Estimated by a model fitted to DFT

Formula	Method	Remark	Work of separation [J/m²]
Pm-3m Ti3InN(100) on P42/mnm TiO2(100)	ML-predicted r2SCAN+rVV10	this method failed a lab check: work of separation	2.49
Cu (100)/Fe2B (001) junction	ML-predicted r2SCAN+rVV10	-	4.28
Ti5Si3 (10-10)/KCl (110) junction	ML-predicted r2SCAN+rVV10	this method failed a lab check: work of separation	0.69
Ca (001)/Ca-terminated orthorhombic perovskite-type CaSnO3 (010) interface	ML-predicted r2SCAN+rVV10	this method failed a lab check: a work of adhesion's change between two substrates	1.06
Nb3Si2 (100)/TiSi (110) junction	ML-predicted r2SCAN+rVV10	-	3.65
AgMg (110)/A-type sesquioxide-type La2O3 (0001) interface	ML-predicted r2SCAN+rVV10	this method failed a lab check: a work of adhesion's change between two substrates	1.01
Ti (10-10)/Ba2ZnAs2 (010) junction	ML-predicted r2SCAN+rVV10	this method failed a lab check: work of separation	1.44
Cu (100)/Ni3B (010) junction	ML-predicted r2SCAN+rVV10	-	4.17
NaHoS2 (0001)/K2PdCl4 (100) junction	ML-predicted r2SCAN+rVV10	-	0.73
FePt (100)/Co3O4 (100) junction	ML-predicted r2SCAN+rVV10	this method failed a lab check: work of separation	2.96
V6Si5 (011)/SnS (100) junction	ML-predicted r2SCAN+rVV10	this method failed a lab check: work of separation	1.37
Pd (111)/ruthenium diboride-type RuB2 (110) interface	ML-predicted r2SCAN+rVV10	this method has passed no lab check, and failed one on pairs that react	4.22
Ia-3 In2O3(100) on I4/mmm Ba2HfS4(001)	ML-predicted r2SCAN+rVV10	-	1.17
Ta (110)/AcOCl (001) junction	ML-predicted r2SCAN+rVV10	this method failed a lab check: work of separation	0.68
Ti3InN (100)/PtSi (100) junction	ML-predicted r2SCAN+rVV10	-	3.4
P4/mmm NbIr(110) on P4/nmm BiOBr(001)	ML-predicted r2SCAN+rVV10	this method failed a lab check: work of separation	0.84